We used a machine-learned model to estimate what the named method would give for every value below; these are not calculations or measurements. Some random noise has been added.

Note that the estimated r2SCAN best-site segregation energy (interface minus semiconductor interior) for interstitial Ru sitting between the Pd (fcc) film and the Si(001) surface (remark: an idealized interface) is -1.8 eV.
In this work, the segregation energy per atom (most stable interface position minus a position inside the semiconductor) for interstitial O at the Si(110) face beneath a layer of Zr5Ge3 (remark: an idealized interface) at the estimated r2SCAN level is -0.59 eV.
At the estimated r2SCAN level, the segregation energy (final minus initial energy as the dopant leaves the semiconductor interior for the best interface site) for one Zn atom in an interstitial position at the interface of Ti (hcp) on SiGe(001) (remark: an idealized interface) is -2.3 eV.
Note that the estimated r2SCAN segregation energy (final minus initial energy as the dopant leaves the semiconductor interior for the best interface site) for a substitutional Bi atom at the boundary between Si(110) and a film of HfRu (remark: an idealized interface) is about -1.46 eV.
Density functional theory with estimated r2SCAN puts the segregation energy per atom (most stable interface position minus a position inside the semiconductor) for an extra Zr atom between lattice sites in the interfacial region of NbRh3/Si(001) (remark: an idealized interface) at -2.4 eV.
Result for a single C atom replacing Ge at the ZrN (rock salt)/Ge(001) interface (remark: an idealized interface), estimated r2SCAN level, interfacial segregation energy: about -0.6 eV.
The entry for YRh5 (relaxed from COD 1523668) on Ge(111) with the Ga_Ge substitutional defect at the interface (remark: an idealized interface) records the estimated r2SCAN bulk-to-interface segregation energy as -0.16 eV.
For one Al atom in place of a host Ge atom at an interface site in the Na/Ge(111) stack (remark: an idealized interface), estimated r2SCAN gives the solute segregation energy (energy with the dopant at its preferred interface site less that with it in the semiconductor) as -0.17 eV.
For one S atom in place of a host Ge atom at the CuGa2 (relaxed from COD 1524302)/Ge(111) interface (remark: an idealized interface), the estimated r2SCAN dopant segregation energy is about -1.54 eV.
Within estimated r2SCAN, the energy of segregation (dopant at the optimal interface site minus dopant in the semiconductor) for the Pd_i defect at an interface site in the CaGe (CrB type)/Si(110) stack (remark: an idealized interface) comes to about -1.5 eV.
The short answer is that the estimated r2SCAN dopant segregation energy (positive if the dopant prefers the semiconductor interior to every interface site) for B occupying one Si site placed at the amorphous HfO2-on-Si3Ge(001) interface (remark: an idealized interface; a learned potential made the glass) is about -0.70 eV.
According to estimated r2SCAN, the interfacial segregation energy for one P atom in place of a host Ge atom at the Ge(111) face beneath a layer of Yb3Ge5 (remark: an idealized interface) equals about -1.1 eV.
Question: For an interstitial Na atom at the interface of Mg (hcp) on Si(111) (remark: an idealized interface), what is the dopant segregation energy in estimated r2SCAN? Answer: -0.7 eV.
System: a substitutional As atom at an interface site in the ScGa2 (relaxed from COD 1523235)/SiGe(001) stack (remark: an idealized interface); functional: estimated r2SCAN; minimum segregation energy (interface minus semiconductor interior, at the most favourable site): -1.74 eV.
The value we adopt for the estimated r2SCAN best-site segregation energy of substitutional N at the plane of contact between Mo3Ga and Si(001) (remark: an idealized interface) is -2.25 eV.
The short answer is that the estimated r2SCAN dopant segregation energy (best interface site relative to the semiconductor interior, negative if the interface is preferred) for a single Sb atom replacing Si at the interface that Si(111) forms with Pt2Si (remark: an idealized interface) is -1.1 eV.
Based on estimated r2SCAN, the interfacial dopant segregation energy for an interstitial Cu atom in the interfacial region of V3Pd/SiGe(110) (remark: an idealized interface) is estimated at about -1.9 eV.
